Estimates, from a fitted model

Columns: ML-estimated Debye characteristic temperature [kelvins]; ML-estimated formation energy [eV atom⁻¹]
CoSiP: 631, -0.51
Zr2Pt0.9Fe0.1: 207, -0.76
Mo4FeB3 [I4/mcm, No. 140]: 623, -0.41
YbFeAsO: 276, -1.8
CdSnSb2: 197, -0.05
SrCu2As1.79Sb0.21: 237, -0.59
BaTi(PO4)2: 452, -3.0
Ni2IrO4: 385, -1.1
GdTaGe3: 304, -0.61
YN6: 367, -0.04
Co0.2Ni0.8Zn13: 328, -0.11
ErAgBi2 [P4/nmm, No. 129]: 162, -0.49
TaCo: 334, -0.23
Rb(MnSe)2 [I4/mmm]: 188, -1.0
Al6Sn4Rh7: 367, -0.8
Pr4NdGa: 162, -0.30
Al2Sb: 263, -0.06
Tb2As: 265, -1.2
Pt6In2O: 220, -0.49
Ta6O5: 385, -1.8
Lu0.71Sc0.29MnSi: 364, -0.64
Cs4Ta9S9: 200, -1.1
EuSn2Rh: 200, -0.75
TaCu2B2: 457, -0.34